Task: estimate the ML-DFT (r2SCAN) result for the Co(Ba) alloy at 550 K.
Answer: free energy of segregation to grain boundaries -2.21 eV

Task: estimate the ML-hybrid DFT (HSE06) result for Sr(H2PO4)2 (space group No. 1).
Answer: predicted band gap 7.57 eV

Task: estimate the ML-hybrid DFT (HSE06) result for a (01-14)-oriented surface of KScCr2O8 (space group No. 164) (from the bulk band edges).
Answer: ionization potential 8.90 eV

Task: estimate the ML-r²SCAN+rVV10 result for Ba2SrCaTe4 (space group No. 10) (remark: without LO-TO splitting).
Answer: highest zone-center phonon 162 cm-1

Task: estimate the ML-DFT (r2SCAN) result for a (11-20)-oriented surface of Mg24Zr5SiO36 (space group No. 147).
Answer: ionization potential 5.33 eV

Task: estimate the ML-r²SCAN+rVV10 result for a (001)-oriented surface of MgRuBa (space group No. 62).
Answer: surface energy 0.50 J/m2

Task: estimate the ML-r²SCAN+rVV10 result for a-SiPLaOx (Si:P:La = 60:23:17) (remark: a learned potential made the glass).
Answer: formation energy -2.97 eV/atom

Task: estimate the ML-r²SCAN+rVV10 with HSE06 band edges result for BaSe(100) (Fm-3m)/CaTiSiO5(100) (P21/c).
Answer: valence offset (film less substrate) 2.92 eV